Machine-learning estimates, not calculations

{"compound": "P-421c Pd4S(100) on Pnma CaTiO3(001)", "method": "ML-r2SCAN+rVV10", "remark": "this method failed a lab check: work of separation", "work of separation [J m-2]": 1.19}
{"compound": "Fm-3m Rh(111) on Pm-3n Nb3Pt(111)", "method": "ML-r2SCAN+rVV10", "work of separation [J m-2]": 5.11}
{"compound": "P63/mmc Ti3SiC2(0001) on P63/mmc Mo2GaC(0001)", "method": "ML-r2SCAN+rVV10", "work of separation [J m-2]": 6.06}
{"compound": "hexagonal NbAu2 (10-11) covered by fluorite-type PtIn2 (110)", "method": "ML-r2SCAN+rVV10", "work of separation [J m-2]": 2.56}
{"compound": "P3m1 CuScS2(11-20) on F-43m CdTe(110)", "method": "ML-r2SCAN+rVV10", "work of separation [J m-2]": 0.6}
{"compound": "C-type Pr2O3 (110) covered by rhombohedral SrCN2 (01-12)", "method": "ML-r2SCAN+rVV10", "work of separation [J m-2]": 1.23}
{"compound": "P63/mmc Be(0001) on Fm-3m Li2S(110)", "method": "ML-r2SCAN+rVV10", "remark": "this method failed a lab check: work of separation", "work of separation [J m-2]": 0.7}
{"compound": "tetragonal TaP (103) covered by rhombohedral Zr3O (10-11)", "method": "ML-r2SCAN+rVV10", "work of separation [J m-2]": 3.2}
{"compound": "orthorhombic Y3TaO7 (100) covered by cubic GaSb (110)", "method": "ML-r2SCAN+rVV10", "work of separation [J m-2]": 0.71}
{"compound": "orthorhombic Y3Ge5 (011) covered by tetragonal PaAs2 (001)", "method": "ML-r2SCAN+rVV10", "work of separation [J m-2]": 1.29}
{"compound": "Pm-3m HoRh(110) on P42/mnm TiO2(110)", "method": "ML-r2SCAN+rVV10", "remark": "this method failed a lab check: work of separation", "work of separation [J m-2]": 2.14}
{"compound": "P6/mmm TiB2(10-12) on I-4 Ni3P(110)", "method": "ML-r2SCAN+rVV10", "work of separation [J m-2]": 3.55}